Machine-learning estimates, not calculations

ML-predicted r2SCAN+rVV10 run on HfB12(100) [Fm-3m]/Mo(100) [Im-3m] interface finished: ideal work of separation = 5.89 J m⁻²
ML-predicted r2SCAN+rVV10 run on F-43m AlP(111)B on F-43m BN(110) finished: ideal work of separation = 0.32 J m⁻²
ML-predicted r2SCAN+rVV10 run on TiSe2(0001) [P-3m1]/SrPd2(100) [Fd-3m] interface finished: ideal work of separation = 1.41 J m⁻²
ML-predicted r2SCAN+rVV10 run on P63/mmc PtSn(10-11) on Pnnm PtO2(110) (remark: this method failed a lab check: work of separation) finished: ideal work of separation = 2.61 J m⁻²
ML-predicted r2SCAN+rVV10 run on Zr5Al3C(10-10) [P63/mcm]/Y3Ge5(001) [Fdd2] interface finished: ideal work of separation = 2.82 J m⁻²
ML-predicted r2SCAN+rVV10 run on SrHg(110) [Pm-3m]/GdScO3(100) [Pnma] interface (remark: this method failed a lab check: work of separation) finished: ideal work of separation = 1.23 J m⁻²
ML-predicted r2SCAN+rVV10 run on SrGa4(112) [I4/mmm]/Zn2SnO4(001) [Imma] [spinel (100)] interface (remark: this method failed a lab check: work of separation) finished: ideal work of separation = 1.79 J m⁻²
ML-predicted r2SCAN+rVV10 run on Tl(10-11) [P63/mmc]/PtS2(0001) [P-3m1] interface (remark: this method failed a lab check: work of separation) finished: ideal work of separation = 0.64 J m⁻²
ML-predicted r2SCAN+rVV10 run on Cmcm ScGe2(021) on I4/mmm In(001) finished: ideal work of separation = 1.36 J m⁻²
ML-predicted r2SCAN+rVV10 run on HoN(100) [Fm-3m]/OsSb2(101) [Pnnm] interface finished: ideal work of separation = 1.44 J m⁻²
ML-predicted r2SCAN+rVV10 run on W(110) [Im-3m]/Tl2PtCl6(110) [Fm-3m] interface (remark: this method failed a lab check: work of separation) finished: ideal work of separation = 1.07 J m⁻²
ML-predicted r2SCAN+rVV10 run on LuMg(100) [Pm-3m]/PtAs2(100) [Pa-3] interface (remark: this method failed a lab check: work of separation) finished: ideal work of separation = 3.11 J m⁻²
ML-predicted r2SCAN+rVV10 run on Nb5N6(10-10) [P63/mcm]/Ta5Si3(110) [I4/mcm] interface finished: ideal work of separation = 4.39 J m⁻²
ML-predicted r2SCAN+rVV10 run on Hf2S(0001) [P63/mmc]/ScF3(110) [Pm-3m] interface (remark: this method failed a lab check: work of separation) finished: ideal work of separation = 1.28 J m⁻²
ML-predicted r2SCAN+rVV10 run on HfTe3(001) [P21/m]/W(100) [Im-3m] interface finished: ideal work of separation = 2.26 J m⁻²
ML-predicted r2SCAN+rVV10 run on CoAl(110) [Pm-3m]/ScSe(100) [Fm-3m] interface finished: ideal work of separation = 1.89 J m⁻²
ML-predicted r2SCAN+rVV10 run on Mo2N(001) [I41/amd]/WB(112) [I41/amd] interface finished: ideal work of separation = 4.45 J m⁻²
ML-predicted r2SCAN+rVV10 run on Fm-3m Co(100) on Pnna BiTaO4(010) (remark: this method failed a lab check: work of separation) finished: ideal work of separation = 0.41 J m⁻²
ML-predicted r2SCAN+rVV10 run on SnO2(110) [P42/mnm]/Lu2Si2O7(010) [C2/m] interface finished: ideal work of separation = 1.2 J m⁻²
ML-predicted r2SCAN+rVV10 run on P-3m1 Ta2C(0001) on P-62m Pd2Si(0001) finished: ideal work of separation = 4.62 J m⁻²
ML-predicted r2SCAN+rVV10 run on YCo5(10-10) [P6/mmm]/ScAl3(111) [Pm-3m] interface finished: ideal work of separation = 3.92 J m⁻²
ML-predicted r2SCAN+rVV10 run on TiIr3(111) [Pm-3m]/TaIr3(100) [Pm-3m] interface finished: ideal work of separation = 5.95 J m⁻²
ML-predicted r2SCAN+rVV10 run on CaZrO3(100) [Pnma]/BiGaO3(001) [Pcca] interface finished: ideal work of separation = 1.62 J m⁻²
ML-predicted r2SCAN+rVV10 run on Ga2Se3(010) [Cc]/Xe(111) [Fm-3m] interface finished: ideal work of separation = 0.18 J m⁻²
ML-predicted r2SCAN+rVV10 run on TiN(001)/YVO4(110) interface (remark: this method failed a lab check: a work of adhesion's change between two substrates) finished: ideal work of separation = 1.01 J m⁻²
ML-predicted r2SCAN+rVV10 run on PdSi(011) [Pnma]/AgYTe2(101) [P-421m] interface (remark: this method failed a lab check: work of separation) finished: ideal work of separation = 1.05 J m⁻²
ML-predicted r2SCAN+rVV10 run on Fe(110)/PbF2(111) interface (remark: this method failed a lab check: a work of adhesion's change between two substrates) finished: ideal work of separation = 1.17 J m⁻²
ML-predicted r2SCAN+rVV10 run on Si(100) [Fd-3m]/InGaAs2(001) [P-4m2] [zincblende (100)] interface finished: ideal work of separation = 1.84 J m⁻²
ML-predicted r2SCAN+rVV10 run on K(110)/WSi2(110) interface (remark: this method has passed no lab check, and failed one on pairs that react) finished: ideal work of separation = 1.03 J m⁻²
ML-predicted r2SCAN+rVV10 run on Pm-3m NdZn(110) on Fm-3m BaSe(100) (remark: this method failed a lab check: work of separation) finished: ideal work of separation = 0.76 J m⁻²
ML-predicted r2SCAN+rVV10 run on R-3c NaNO3(10-11) on Pna21 MgSiN2(010) finished: ideal work of separation = 0.73 J m⁻²
ML-predicted r2SCAN+rVV10 run on P63/mmc Ti2AlC(0001) on R-3m NaHoS2(10-14) (remark: this method failed a lab check: work of separation) finished: ideal work of separation = 1.86 J m⁻²